formula; space group; case; method; remark; result
GeTe2O6; P21/c; pair of Ge_Te and Te_Ge antisite defects, charge: 0; ML-r²SCAN; -; antisite pair formation energy (nearby sites) 3.7 eV
I4/mcm Ba3SiO5(112) on Ia-3 La2O3(110); -; -; ML-r²SCAN+rVV10 with HSE06 band edges; -; valence band offset of Ba3SiO5 with respect to La2O3 0.9 eV
amorphous B1O0.91N0.39 on 4H-SiC; -; -; ML-r²SCAN with hybrid band edges; "a learned potential made the glass; this method failed a lab check"; electron barrier height 3.4 eV
BiAuS2; Cm; (20-1) surface; ML-r²SCAN+rVV10; -; valence band maximum below the vacuum level 5.4 eV
amorphous SiO2/HfO2 gate stack with 75% Ga–25% Be oxide dipole layer; -; -; ML-r²SCAN; "a learned potential made the glass; this method failed a lab check; the HfO2 is largely crystalline"; ΔV_th 0.13 V
Sc2Se3S3; Pm; -; ML-r²SCAN+rVV10; -; E_f -1.3 eV atom⁻¹
bilayer BiPd2S3; -; -; ML-r²SCAN+rVV10; this method failed a lab check; separation work 0.55 J m-2
Ti2V3; P4/m; (110) surface; ML-r²SCAN; -; electron work function 3.7 eV